Within ML-r²SCAN+U and HSE06, As2 O6 Sr1 [P1] is found to have a high-frequency dielectric constant of 2.99. A (001) slab of B3 Fe1 Ru2 Sc1 [Cmcm] was studied in ML-r²SCAN, where its γ_surf equals 2.61 J m-2. Within ML-r²SCAN, crystalline MoWN2 on amorphous SiO2 (remark: a learned potential made the glass; this method failed a lab check) is found to have an eWF of 4.44 eV. Within ML-r²SCAN, Ag6 Ni1 Pt17 [P-62m] is found to have an enthalpy of formation of -0.02 eV per atom. Within ML-r²SCAN, a dilute Mo solute in Ta [Im-3m] is found to have a heat of solution ΔH_sol from the pure element of -0.34 eV. AuGe5Te8 [P-42m] was studied in ML-r²SCAN+rVV10, where its enthalpy of formation equals 0.02 eV per atom. the interface of In₀.₅₆₂₅Al₀.₄₃₇₅As₀.₉₃₇₅P₀.₀₆₂₅ with InₓAl₁₋ₓAs (x = 0.3125) on InAs(001) was studied in ML-HSE06 + SOC (remark: this method failed a lab check), where its valence band offset E_v(first layer) − E_v(second layer) equals 0.00 eV. Within ML-r²SCAN, Co with Zr in solid solution (500 K) is found to have an intergranular segregation free energy of -1.00 eV. Ag1 B1 O4 Si1 [P-1] was studied in ML-r²SCAN, where its high-frequency dielectric constant equals 3.19. Within ML-r²SCAN+rVV10, a-Si₃₅.₄Y₂.₄Mg₁.₆O₃₀.₃N₃₀.₃ (remark: a learned potential made the glass) is found to have a formation energy of -1.98 eV per atom. Antisite Zn on the Te sublattice in Cd1 Te4 Zn3 [I-42m] was studied in ML-r²SCAN+rVV10 with HSE06 band edges (remark: further charges may be stable), where its (0/1-) acceptor level above the valence band equals 1.45 eV. Within ML-r²SCAN with HSE06 band edges, TiNi/InP (001) (remark: this method failed a lab check) is found to have a barrier height Φ_Bn of 0.26 eV. the interface between Rh (001) and SrF₂ (110) was studied in ML-r²SCAN+rVV10 with HSE06 band edges, where its barrier height Φ_Bn equals 4.15 eV. Within ML-r²SCAN with HSE06 band edges, HfMo₂/4H-SiC (000-1) (remark: this method failed a lab check) is found to have a barrier height Φ_Bn of 1.55 eV. the interface of PbZrₓHf₁₋ₓO₃ (x = 0.25) with LaYO₃ on PbHfO₃(001) was studied in an ML model of a dielectric-dependent hybrid + SOC (remark: this method failed a lab check), where its conduction band offset E_c(second layer) − E_c(first layer) equals 2.70 eV. The (111) surface of Ni3Ge2 [Cmcm] was studied in ML-RPBE, where its γ_surf equals 1.24 J m-2. Within ML-r²SCAN, Pd8AsGa2 [C2/m] is found to have an estimated E_g of 0.00 eV. a tetragonal WSi₂ (001)/bcc Mo (100) stack, fit 3 was studied in ML-r²SCAN+rVV10 (remark: this method failed a lab check), where its ideal work of separation (W_sep) equals 5.44 J m-2. K2 O6 Te1 Zr1 [R-3] was studied in ML-r²SCAN, where its valence-band hole effective mass equals 3.02 m_0. Within ML-r²SCAN+rVV10 with HSE06 band edges, P4mm BaTiO3(110) on Pmc21 AlInN2(100) [wurtzite (11-20)] is found to have a valence band offset E_v(film) − E_v(substrate) of -1.99 eV. Within ML-r²SCAN+U, with HSE06's ε∞, Bi4 Fe5 La1 Te15 [P1] is found to have an ε(0) of 33.8. C3 N4 [Fd-3m] was studied in ML-r²SCAN, where its shear elastic modulus equals 100 GPa. amorphous Ti45Al43Nb12 oxide was studied in ML-r²SCAN with HSE06's shift (remark: a learned potential made the glass; this method failed a lab check), where its estimated Tauc optical gap equals 4.17 eV. Ir/AlGaSb₂ (110) was studied in ML-r²SCAN, where its interface energy equals 0.27 J m-2.